These calculated values have been blurred a little, so none is exact

{"compound": "o-HfO2", "space_group": "Pca21", "system": "N_O-Y_Hf complex", "method": "approximate HSE06", "charge transition level (0/-2) below the conduction band minimum [eV]": 3.77}